This thesis concerns RbCd0.94Mn0.06Cl3, which has an ML-estimated C13 of 21.4 gigapascals. We take the ML-estimated melting temperature of SrLi2 to be 600 kelvins.